Estimates, from a fitted model

# ML-estimated θ_D [K]; ML-estimated atomic volume [Å³]; ML-estimated bulk modulus [GPa]; ML-estimated highest phonon frequency [cm⁻¹]
Sr2CrIrI6: 120 36.0 21.8 211
RbCuPTe3: 150 31.6 20.2 379
Li0.7Ca0.3Cu3Ru4O12: 520 9.99 226 688
Fe2GePd: 300 13.22 162 239
Rb3SiTe3: 130 40.3 13.8 364
Na3CaCuBi2: 190 28.0 27.8 243
Tb6HfBi2: 180 29.1 56 153
SrMg0.3Ga1.7: 280 26.1 42.9 244
LuPtAs: 240 19.37 138 191
ScIr2Au2: 240 16.28 198 224
LaGa5Ni: 340 18.40 87 244
Pt3AlC2: 260 12.48 217 820
Ce0.5Nd0.5Co1.98As2: 320 16.55 94 283
YbHf0.88Ti0.12O3: 420 12.68 171 712
SrAl3Ni5: 380 14.96 105 358
GaPd2Si: 280 14.41 151 327